Ge0.90625Sn0.09375/Al0.9375Ga0.0625As heterojunction, strained to GaAs (001) by ML-HSE06 with spin–orbit coupling (remark: this method failed a lab check) => electron barrier from Ge0.90625Sn0.09375 into Al0.9375Ga0.0625As 0.10 eV